Estimates, from a fitted model

# ML-estimated average atomic volume [Å³]; ML-estimated melting point [K]; ML-estimated enthalpy of formation [eV/atom]; ML-estimated bulk modulus B [GPa]
MgC = 12.03 1800 0.06 102
Ho2Ni12As7 = 13.69 1500 -0.58 153
Ca4Cu2Ge3N8 = 13.31 1500 -0.62 111
Ca2GaBrN2 (space group P21/m) = 18.27 1600 -1.3 69
Al0.86In0.14N = 11.05 2300 -1.4 187
SmTiNbO6 = 12.49 2000 -3.4 145
BaRhF5 = 14.48 1000 -2.9 43.5
LiAg2As3H2O10 (space group P-1) = 12.21 780 -1.3 53
FeP3 = 13.95 1500 -0.41 144
LaPt2Ag2 (space group P4/nmm) = 19.72 1600 -0.55 112
BH5Br2N6 = 12.82 410 -0.03 11.4
SrGd6OsCl12 = 27.3 1200 -2.2 33.2
MgSiTeO6 = 10.45 1600 -2.3 139
ZnIr2PbO7 = 11.94 1300 -1.1 183
Rb2NaCoI6 = 39.6 690 -1.1 13.1
SmFe3Al4O12 = 9.76 1800 -2.8 217